ML estimates for materials that may not exist (not simulated directly):

ML-r²SCAN+rVV10 with HSE06 band edges predicts that rutile-structured MgF$_2$(101) covered by Cu$_3$Au(111) has a Φ$_{Bn}$ of 3.47 eV.
ML-r²SCAN+rVV10 predicts that intermetallic Pd$_2$In$_3$ [P-3m1, no. 164] has an E$_{form}$ of -0.55 eV atom⁻¹.
ML-r²SCAN+rVV10 predicts that non-crystalline HfO$_2$-La$_2$O$_3$-CaO (molar ratio 61.5:28.2:10.3) (remark: a learned potential made the glass) has a mass density (ρ) of 7.46 g/cm^3.
ML-r²SCAN+rVV10 predicts that non-crystalline ZrO$_2$/SiO$_2$-doped HfO$_2$ (15 mol% ZrO$_2$ and 9 mol% SiO$_2$) (remark: a learned potential made the glass) has a Young modulus of 142 GPa.
ML-r2SCAN predicts that Cd3 Mg3 S6 Sc2 Se3 [P-1, no. 2] has an incompressibility of 63 GPa.
ML-r²SCAN on a learned potential's paths gives migration of the O vacancy in vanadium oxide (V$_3$O) [R-3c, no. 167] (path: the easiest) an E$_m$ of 2.11 eV.
ML-r2SCAN gives Li12Y21USi6S28 [R-3m] a G of 45.4 GPa.
an ML model of a dielectric-dependent hybrid with spin–orbit coupling predicts that the SrHfO$_3$/Ba$_{0.5}$Sr$_{0.5}$Sn$_{0.5}$Ti$_{0.5}$O$_3$ heterojunction (substrate: LaGaO$_3$(001)) (remark: this method failed a lab check) has a conduction band offset E$_c$(second layer) − E$_c$(first layer) of -0.99 eV.
ML-r²SCAN+U gives a neutral F vacancy in CaMn2F6 [Pbcn] (F-rich) an E$_{form}$ of 6.23 eV.
ML-r2SCAN predicts that Ac1 O6 Sb1 Zr1 [P-31c, no. 163] has a static dielectric constant κ of 15.8.
ML-r²SCAN with HSE06's shift gives non-crystalline Ga$_{0.66}$Al$_{0.34}$O$_{0.6}$N$_{0.6}$ (remark: a learned potential made the glass; this method failed a lab check) an estimated Tauc-plot optical bandgap of 3.05 eV.
an ML model of a dielectric-dependent hybrid with spin–orbit coupling gives the PbHf$_x$Ge$_{1-x}$O$_3$ (x = 0.5)/CaHf$_x$Sn$_{1-x}$O$_3$ (x = 0.25) heterojunction (substrate: KNbO$_3$(001)) (remark: this method failed a lab check) a valence band offset E$_v$(first layer) − E$_v$(second layer) of 1.37 eV.